Within ML-HSE06 hybrid DFT, vanadium replacing Ga in Cu1 Ga1 Mg2 S4 (I-42m) (remark: further charges may be stable) is found to have a (−/0) thermodynamic transition level above the valence band edge of 2.42 eV.
Within ML-r2SCAN with HSE06 band edges, Al on O's site in C5H7N2O3PZn (P21/c) (remark: further charges may be stable) is found to have a (−/0) thermodynamic transition level above the valence band edge of 3.27 eV.